Surrogate-model predictions (not calculations).

Within ML-r2SCAN, La2RhNb9 (space group R3m) is found to have a root mean square (RMS) electron velocity on the Fermi surface of 2.5 ×10⁵ m/s.